Predictions of a model fitted to DFT for known or invented materials (not simulated directly)

When Fr<sub>2</sub>SbF<sub>8</sub> (C2/m) is calculated with ML-DFT (r2SCAN), the net moment is 0.037 μB/atom.

When As<sub>3</sub>Te<sub>4</sub> (R-3m) is calculated with ML-DFT (r2SCAN), the interband ε2 (1.25 eV) is 65.

When Pd<sub>7</sub>S<sub>8</sub> (P-4) is calculated with ML-DFT (r2SCAN), the absorption of a small sphere in water (400 to 700 nm) is 15.9 μm²/μm³.

When HfNiNbAl<sub>2</sub> (I-4m2) is calculated with ML-DFT (r2SCAN), the transverse sound speed is 3.03 km/s.

We ran ML-DFT (r2SCAN) on AgTiAuZn (Cc) and found that its Poisson ratio is 0.385.

When Cr<sub>2</sub>GeO<sub>4</sub> (I4<sub>1</sub>/amd) (evaluated at temperature T = 300 K) is calculated with ML-DFT (r2SCAN), the isochoric heat capacity is 2.70 MJ/(m³ K).

We ran ML-r2SCAN+U on MnSi2WO7 (P-1) and found that its log moment slope with log volume is 0.09.

When Zr<sub>5</sub>Ta<sub>6</sub>N<sub>12</sub> (R-3m) is calculated with ML-DFT (PBEsol), the Young's modulus is 421 GPa.